# Values estimated by a neural network for possibly hypothetical materials (not calculations)

C11H14ISr3O in P21 was studied in ML-DFT (r2SCAN), where its r2SCAN band gap without spin-orbit coupling equals 2.76 eV.